Estimated by a model fitted to DFT

ML-r2SCAN gives the +2 state of Mo in interstitial configuration in rutile SnO2 a migration barrier of 1.29 eV.
ML-estimated r2SCAN gives W on interstitial sites in the +3 charge state in TiO2 (space group P42/mnm) (rutile) a migration barrier of 2.02 eV.
surrogate HSE06 gives Pt interstitial carrying total charge 0 in rhombohedral LiTaO3 a migration barrier of 1.14 eV.
ML-predicted r2SCAN predicts that migration of interstitial Ta in ZrO2 (space group P21/c) (monoclinic, charge 0) has an energy barrier for diffusion (excluding formation) of 2.56 eV.
estimated r2SCAN predicts that Ni_int, q = +2 in SiGe (space group F-43m) (ordered zinc-blende) has a long-range migration barrier of 0.68 eV.
ML-predicted r2SCAN gives migration of interstitial Sn in Cu2O (space group Pn-3m) (cuprite, charge +2) a migration barrier of 0.73 eV.
ML-estimated r2SCAN gives interstitial As atoms with charge +1 in GaP (space group F-43m) (zinc-blende) a long-range migration barrier of 0.7 eV.
ML-estimated r2SCAN predicts that Mn interstitial [+2] in YOF (rhombohedral) has a hopping barrier for long-range diffusion of 2.06 eV.